Learned estimates of DFT results (not simulated directly)

With ML-r²SCAN, we obtain for Cd2ZnF6 (Cmce) a formation energy from the elements of -2.50 eV atom⁻¹.
Calculations on amorphous Sn–La–Ge–Zn–O (14.1 at.% Sn, 11.2 at.% La, 8 at.% Ge, 2.9 at.% Zn and 63.8 at.% O) with ML-r2SCAN+rVV10 (remark: a learned potential made the glass) yield a formation energy per atom of -2.34 eV atom⁻¹.
Calculations on 1L GaTe on a Mg(0001) electrode with ML-r2SCAN+rVV10 yield an unrelaxed interfacial cleavage energy of 0.23 J/m^2.
Calculations on cobalt pyrovanadate (C2/c) with ML-r2SCAN+U yield an incompressibility of 79 GPa.
With ML-r²SCAN, we obtain for Ca$_2$Ag$_3$Au (Cm) a predicted band gap of 0.00 eV.
With ML-HSE, we obtain for PdTaBO$_6$ (P2/m) a predicted band gap of 1.96 eV.
Calculations on Ti(0001) on PdCoO2(01−12) (delafossite structure) with ML-r2SCAN+rVV10 (remark: this method failed a lab check) yield a separation work of 5.10 J/m^2.
With ML-HSE, we obtain for NaGaGeO4 (I-4) a predicted band gap of 5.26 eV.
With ML-HSEsol, we obtain for NiPtP$_4$ (P$\bar{1}$) an ε$_s$ of 20.4.
With ML-r²SCAN, we obtain for the (010) surface of Ba3Pd2Sn3 (Cmcm) a workfunction of 2.20 eV.
With ML-r²SCAN, we obtain for an isolated La solute atom in rhodium (Fm$\bar{3}$m) an E$_{sol}$ relative to the pure solute element of 0.44 eV.
With ML-r²SCAN, we obtain for PbFCl-type neodymium oxychloride an average LTC at 300 K excluding isotope scattering, from r2SCAN Boltzmann transport calculations of 5.9 W/(m K).
With ML-HSE, we obtain for a RbAlCl$_4$(100) slab (P2$_1$/c) (from the bulk band edges) an ionization potential (IP) of 8.16 eV.
With ML-HSE06 + spin-orbit coupling, we obtain for Si$_{1-x}$Ge$_x$ (x = 0.53125)/Ge, strained to Si$_{0.03125}$Ge$_{0.96875}$ (001) (remark: this method failed a lab check) a CBO (second layer − the first layer) of 0.31 eV.
Calculations on RbPbPO$_4$ (P2$_1$/m) (carriers: electrons) with ML-HSE06 with spin-orbit coupling where it matters yield a conduction-band effective mass of 0.86 m_0.
With ML-r²SCAN, we obtain for potassium metavanadate (Pnma) an effective mass of a hole (m*$_h$) of 7.9 m_0.
With ML-r2SCAN+rVV10, we obtain for amorphous InSbTe (atomic ratio In:Sb:Te = 46:20:34) (remark: a learned potential made the glass) a formation energy per atom of -0.16 eV atom⁻¹.
Calculations on InAs0.8125Sb0.1875/InP0.5625Sb0.4375 on GaSb(001) with ML-HSE06 + spin-orbit coupling (remark: this method failed a lab check) yield a CBO (second layer − the first layer) of 0.45 eV.
With ML-r²SCAN, we obtain for Cu$_3$Ag$_7$ (Im$\bar{3}$m) an incompressibility of 115 GPa.
Calculations on a barium sulfide(321) slab (Pm$\bar{3}$m) with ML-r2SCAN+rVV10 yield an ionization potential (IP) of 4.03 eV.
Calculations on amorphous Al73Hf15Zn12 oxide with ML-r2SCAN with HSE06's shift (remark: a learned potential made the glass; this method failed a lab check) yield a predicted Tauc gap of 5.36 eV.
Calculations on MnCoB (Fmmm) with ML-r²SCAN yield a predicted band gap of 0.00 eV.
With ML-r²SCAN, we obtain for Gd$_2$Ag$_2$SeO$_3$ (P2$_1$) a conduction-band effective mass of 0.40 m_0.
Calculations on amorphous La–B–Si–O (18.8 at.% La, 16 at.% B, 4.3 at.% Si and 60.9 at.% O) with ML-r2SCAN+rVV10 (remark: a learned potential made the glass) yield a mass per unit volume of 4.74 g/cc.